Estimates, from a fitted model

Columns: ML-estimated band gap [eV]; ML-estimated Debye characteristic temperature [K]; ML-estimated volume per atom [Å³]; ML-estimated thermal conductivity [W/(m K)]; ML-estimated isotropic shear modulus [GPa]
Cd3Ag2Te4 | 1.22 146 30.7 0.8 13.1
ZnBiSe3 | 1.10 177 26.0 0.76 17.1
KInO2 | 3.81 415 14.34 5.9 53
LiIn5S8 | 2.16 257 22.0 2.4 23.7
GdDyS3 | 2.13 279 22.3 1.3 37.8
Zr0.9Sn0.1O2 | 5.27 557 11.56 4.2 84
BeSnP2 | 1.63 441 19.68 19 52
Ba2As1.38Sb0.62S5 | 1.91 216 27.4 0.70 16.8